Predictions of a model fitted to DFT (not first-principles results)

compound & space group & system & theory & remark & result \\
\hline
amorphous Mg53Si47 oxynitride with 36% N & - & - & ML-r2SCAN meta-GGA & a learned potential made the glass & formation energy -2.2 eV/atom \\
LuMn₁₀Co₂Si₂Ir₂ & Cmmm & - & ML-r2SCAN meta-GGA & - & resistivity at 300 K 79 μΩ cm \\
Ce₃N₄ (0001) surface & R-3m & from the bulk band edges & ML-r2SCAN meta-GGA & - & ionization potential 5.0 eV \\
amorphous Sb44Ga12Se18S26 & - & - & ML-r2SCAN+D3 & a learned potential made the glass & predicted gap without tail states 1.3 eV \\